Machine-learning estimates:

[ML-HSE06 + spin-orbit coupling] junction between Al₀.₂₅In₀.₇₅As and In₀.₅₆₂₅Al₀.₄₃₇₅As₀.₆₈₇₅P₀.₃₁₂₅, coherently strained to (110)-oriented In₀.₂₅Al₀.₁₂₅Ga₀.₆₂₅As (remark: this method failed a lab check): valence band lineup (In₀.₇₅Al₀.₂₅As measured from In₀.₅₆₂₅Al₀.₄₃₇₅As₀.₆₈₇₅P₀.₃₁₂₅) = 0.36 eV
[ML-HSE06 + spin-orbit coupling] In0.375Ga0.625As0.875Sb0.125/ZnS on InP(001) (remark: this method failed a lab check): valence band lineup (In₀.₃₇₅Ga₀.₆₂₅As₀.₈₇₅Sb₀.₁₂₅ measured from ZnS) = 1.21 eV